# Output of a DFT surrogate for possibly hypothetical materials (not first-principles results)

Q: What does an ML model of a dielectric-dependent hybrid+SOC give for the junction between Sr0.5Ba0.5TiO3 and Ag0.5K0.5TaO3, pseudomorphic on SrTiO3(001) (remark: this method failed a lab check)?
A: The band offset CBM(K0.5Ag0.5TaO3) − CBM(Ba0.5Sr0.5TiO3) is 0.15 eV.

Task: estimate the ML-r2SCAN+rVV10 result for F-43m ZnTe(110) on Pnma MoO3(100) (remark: this method failed a lab check).
Answer: interfacial work of separation 0.20 J/m2

Q: What does an ML model of the study of adsorption in HSE06+D4 (starting from r2SCAN's structures) give for the Ca5Ge2Po2(100) surface in I41/acd?
A: The HSE06-D4 E_ad of O is -1.31 eV.

Q: What does ML-r2SCAN+rVV10 with HSE06 band edges give for Mg replacing Al (MgAl) in Ag2AlInTe4 in I-4 (remark: further charges may be stable)?
A: The (0/-) level relative to the valence band maximum is 0.04 eV.

Q: What does ML-r2SCAN with HSE06 band edges give for an O vacancy (VO) in Ca2O10PbSi2Sn in P-1 (in the growth that favours it most) (remark: further charges may be stable)?
A: The formation energy (E_F = E_g/2) is 1.19 eV.

Task: estimate the ML-HSE result for a H interstitial defect (H_{i}) in Mg2N3Sb in Cmc21 (remark: further charges may be stable).
Answer: (+/0) level relative to the valence band maximum 2.69 eV

Q: What does ML-GGA-PBEsol give for AlGa2Mg4 in P-1?
A: The bulk modulus B_0 is 50.2 GPa.

Task: estimate the ML-r2SCAN with HSE06 band edges result for a Ti3Pd5 contact on 6H-SiC(0001) (remark: this method failed a lab check).
Answer: electron injection barrier 1.18 eV

Q: What does ML-r2SCAN+rVV10 give for WB(110) covered by Rh(111) (remark: this method failed a lab check)?
A: The interfacial work of separation is 4.64 J/m2.

Task: estimate the ML-r2SCAN+rVV10 result for amorphous Hf–Al–O–N (31.3 at.% Hf, 3.9 at.% Al, 57.7 at.% O and 7.1 at.% N) (remark: a learned potential made the glass).
Answer: mass per unit volume 9.16 g/cm³

Task: estimate the ML-HSE06+SOC result for the junction between In0.25Al0.1875Ga0.5625As and Al0.4375In0.5625P, pseudomorphic on InP(001) (remark: this method failed a lab check).
Answer: band offset VBM(In0.25Al0.1875Ga0.5625As) − VBM(In0.5625Al0.4375P) 0.51 eV

Q: What does ML-HSE give for amorphous Si47Y28Sc25 oxide (remark: a learned potential made the glass)?
A: The estimated bandgap with tail states is 5.67 eV.

Task: estimate the ML-r2SCAN+rVV10 result for Cu(110)/GaS monolayer.
Answer: work of separation without relaxation 0.75 J/m2

Q: What does ML-HSE give for the Ca5N5Nb(010) surface in Pbcm (from the bulk band edges)?
A: The VBM depth below vacuum is 3.02 eV.

Q: What does an ML model of a learned potential give for amorphous Si96Mg4 oxide?
A: The density (d) is 2.19 g/cm³.

Task: estimate the ML model of the study of a defect (r2SCAN+rVV10, against HSE06's band edges) result for a H interstitial defect (H_{i}) in magnesium telluride (MgTe) in P6422 (remark: further charges may be stable).
Answer: defect formation energy at mid-gap under the most favorable growth conditions 1.71 eV